Surrogate-model predictions

P-3m1 Ta2C(01-11) on Pmmn Ag3Sn(100)
functional: estimated r2SCAN+rVV10
work of separation: 2.3 J/m²

Nb2C(011) on a CuAlS2(101) substrate
functional: estimated r2SCAN+rVV10
remark: this method failed a lab check: work of separation
work of separation: 1.8 J/m²

P213 PtAl(110) on P63/mmc NiSb(0001)
functional: estimated r2SCAN+rVV10
work of separation: 3.1 J/m²

P63/mmc Ho(0001) on Pm-3m CoGa(110)
functional: estimated r2SCAN+rVV10
work of separation: 3.3 J/m²

AuSn4(001) on a Sn(100) substrate
functional: estimated r2SCAN+rVV10
work of separation: 1 J/m²

RuSb2(010) on a SrMg2N2(0001) substrate
functional: estimated r2SCAN+rVV10
work of separation: 0.7 J/m²

SiC2N4(110) on an YPtSb(110) substrate
functional: estimated r2SCAN+rVV10
work of separation: 0.7 J/m²

Fm-3m Ag(111) on R-3 ZnTiO3(10-14)
functional: estimated r2SCAN+rVV10
remark: this method failed a lab check: work of separation
work of separation: 0.7 J/m²

P4/mmm FeNi(001) on Fm-3m MgO(100)
functional: estimated r2SCAN+rVV10
remark: this method failed a lab check: work of separation
work of separation: 1.4 J/m²

PrMg(100) on a NdGa2(10-12) substrate
functional: estimated r2SCAN+rVV10
work of separation: 2.3 J/m²

SmRh(110) on a NbAs(103) substrate
functional: estimated r2SCAN+rVV10
work of separation: 2.5 J/m²

Nb2GaC(10-10) on an AgGaTe2(101) substrate
functional: estimated r2SCAN+rVV10
remark: this method failed a lab check: work of separation
work of separation: 1.1 J/m²